Estimates from a network trained on simulations for known or invented materials

CdCu2O3 (Cmmm, no. 65) by ML-PBEsol+U (remark: without LO-TO splitting) => top zone-centre optical mode 575 cm^-1
Ag3RhHfO5 (C2/m, no. 12) by ML-r2SCAN meta-GGA (remark: without LO-TO splitting) => top zone-centre optical mode 676 cm^-1
Rb8AuIn11 (P63/m) by ML-r2SCAN meta-GGA (remark: without LO-TO splitting) => top zone-centre optical mode 173 cm^-1
Mg2RhIrS6 (R3, no. 146) by ML-r2SCAN meta-GGA (remark: without LO-TO splitting) => top zone-centre optical mode 393 cm^-1